| Compound | Symmetry | Theory | B0 [GPa] |
|---|---|---|---|
| Ta2AlIr20B6 | Fm-3m, No. 225 | ML-r2SCAN | 337 |
| LaTh | P4/mmm | ML-r²SCAN+rVV10 | 40.0 |
| CdHg2Se3 | Imm2, No. 44 | ML-r²SCAN+rVV10 | 54 |
| K3LiHg2F9 | P-3m1, No. 164 | ML-r2SCAN | 51.0 |